{"compound": "rhombohedral ZnPtF6(01-12)/trigonal CaMg2Sb2(0001), fit 2", "method": "ML-r²SCAN+rVV10", "shortest distance across [Å]": 1.88}
{"compound": "Fd-3m YNi2(100) on P63/mmc BN(0001)", "method": "ML-r²SCAN+rVV10", "shortest distance across [Å]": 2.12}